These calculated values have been blurred a little, so none is exact

Crystal; Space group; Case; Theory; Remark; Result
α-Al2O3; -; one La atom in place of a host Al atom and one Ca atom in place of a host Al atom on neighbouring sites; approximate HSE06; -; fixed-charge binding energy for Ca_Al(+1) + La_Al(+1) → Ca_Al–La_Al(+2) 0.52 eV
4H-SiC; P63mc; single F interstitial in the first coordination shell of a single S atom replacing C; approximate HSE06; -; binding energy of the +1 complex 1.01 eV
polar orthorhombic HfO2; -; F_O-Si_Hf pair; approximate HSE06; -; equilibrium binding energy at mid-gap 0.69 eV
wurtzite ZnO; -; Ag_Zn-Zn_i complex; approximate HSE06; -; binding energy when E_F lies at the valence band's top 0.95 eV
monoclinic ZrO2; P21/c; N_O substitution paired with interstitial fluorine; approximate HSE06; "N_O–F_i(+6) can rearrange into a lower defect; the host may rearrange around N_O–F_i(+6); N_O–F_i(+6) may not be converged; N_O–F_i can rearrange into a lower defect; F_i(+1) can rearrange into a lower defect; F_i can rearrange into a lower defect"; reaction energy gain for N_O(+5) + F_i(+1) → N_O–F_i(+6) 1.53 eV
rutile SnO2; P42/mnm; Ta_Sn-V_Sn complex; approximate HSE06; "the host may rearrange around Ta_Sn–v_Sn(0); Ta_Sn–v_Sn can rearrange into a lower defect; v_Sn(0) can rearrange into a lower defect; the host may rearrange around v_Sn(0); v_Sn can rearrange into a lower defect"; neutral-state association energy 2.6 eV
w-AlN; -; Sc on Al's site next to Zr on Al's site; approximate HSE06; -; energy gain upon Sc_Al(0) + Zr_Al(0) → Sc_Al–Zr_Al(0) 0.08 eV
beta-Ga2O3; C2/m; vacancy on the O sublattice and the In_Ga substitutional defect side by side; approximate HSE06; -; binding energy (positive if they attract) (In_Ga(0) + v_O(+2) → In_Ga–v_O(+2)) 0.25 eV
wurtzite GaN; P63mc; Al substituting for Ga in the first coordination shell of Li on the Ga sublattice; approximate HSE06; -; reaction energy gain for Al_Ga(0) + Li_Ga(+1) → Al_Ga–Li_Ga(+1) -0.01 eV
HfZrO4; Pc; first-neighbour pair formed by the C-on-O substitution and the C-on-O substitution, an ordered alloy; approximate HSE06; a level of C_O–C_O may be missing; neutral binding energy 4.49 eV
fluorite CaF2; -; La at a site normally held by Ca and O on the F sublattice side by side; approximate HSE06; -; binding energy (positive if they attract) (La_Ca(+1) + O_F(-1) → La_Ca–O_F(0)) 1.2 eV
beta-Si3N4; P63/m; Al on the Si site next to a N vacancy; approximate HSE06; -; binding energy (positive if they attract) (Al_Si(-1) + v_N(+1) → Al_Si–v_N(0)) 2.12 eV
InGaZnO4; P2/m; Al on Ga's site next to a vacancy of O, an ordered alloy; approximate HSE06; -; neutral-state association energy -0.04 eV
silicon; -; B_Si substitutional defect with substitutional C on the Si site as its nearest neighbour; approximate HSE06; -; binding energy with the Fermi level at mid-gap -0.69 eV